Rough figures, taken from calculations and perturbed at random

## 4H-SiC, As dopant on a Si site paired with an O dopant on a C site
approximate HSE06 results
triple donor level (3+/2+) above E_v: -0.04 eV

## wurtzite GaN [P63mc], Mg dopant on a Ga site paired with F at an interstitial site
approximate HSE06 results
remark: Mg_Ga–F_i can rearrange into a lower defect; F_i can rearrange into a lower defect
E_bind for Mg_Ga^1- + F_i^0 → (Mg_Ga–F_i)^1- (energy cost of separating the pair): 0.95 eV

## α-Al2O3 [R-3c], Zn dopant on an Al site paired with Cu at an interstitial site
approximate HSE06 results
remark: Zn_Al–Cu_i can rearrange into a lower defect
donor level (1+/0) above E_v: 3.09 eV

## monoclinic HfZrO4 [Pc], La dopant on a Hf site paired with a Si dopant on a Hf site, ordered arrangement of the alloy atoms
approximate HSE06 results
remark: the host may rearrange around La_Hf–Si_Hf(+1)
E_bind for La_Hf^0 + Si_Hf^1+ → (La_Hf–Si_Hf)^1+ (energy cost of separating the pair): 0.43 eV

## wurtzite AlN, P_i diffusion, charge state -1
approximate r²SCAN results
migration barrier for 3D percolation: 1.39 eV

## hexagonal La2O3 [P-3m1], Hf on La's site next to a vacancy of La
approximate HSE06 results
remark: a level of Hf_La(0) may be missing
E_bind for Hf_La^0 + V_La^3- → (Hf_La–V_La)^3- (energy cost of separating the pair): 0.79 eV

## zinc-blende GaSb, Fe_i diffusion, charge state +1, unpaired electrons: 3
approximate r²SCAN results
remark: The search reached its limit of time before it had tried every likely hop, so a lower path is likelier than usual; The lowest form's or the saddle's largest moves, in the smaller cell and then in HSE06, add up to over 0.8 Å, so HSE06's value is less sure
migration barrier for 3D percolation: 0.6 eV

## diamond cubic Si [Fd-3m], Sb substitutional paired with a lattice vacancy
approximate HSE06 results
E_bind for Sb_Si^1+ + V_Si^1- → (Sb_Si–V_Si)^0 (energy cost of separating the pair): 1.43 eV

## rock-salt ZrN, vacancy-assisted diffusion of substitutional Ti on Zr sites
approximate r²SCAN results
remark: The lowest form has the vacancy as far from the guest as the definition allows, so they may repel, and be kept together only by the definition
migration barrier for 3D percolation: 3.93 eV

## Ru [P63/mmc], H migration by the interstitial mechanism, hcp
approximate r²SCAN results
E_m along [0 0 1]: 0.03 eV

## diamond-cubic Ge [Fd-3m], Al substitutional paired with a B substitutional
approximate HSE06 results
E_bind for E_F at midgap (energy cost of separating the pair): 0.12 eV

## monoclinic HfO2 [P21/c], C on O's site next to a vacancy of O
approximate HSE06 results
remark: at or just beyond a band edge in HSE06
triple acceptor level (2−/3−) above E_v: 6.07 eV

## bixbyite In2O3 [Ia-3], W on In's site next to Zn on In's site
approximate HSE06 results
E_bind for E_F at the CBM (energy cost of separating the pair): 1.29 eV

## zircon-type ZrSiO4, Pd_i diffusion, charge state 0
approximate HSE06 results
E_m along [0 0 1]: 0.46 eV

## wurtzite ZnO [P63mc], Li dopant on a Zn site paired with a Sn dopant on a Zn site
approximate HSE06 results
remark: at or just beyond a band edge in HSE06
donor level (1+/0) above E_v: 3.02 eV

## rock-salt MgO, Ti dopant on a Mg site
approximate HSE06 results
double donor level (2+/1+) above E_v: 3.04 eV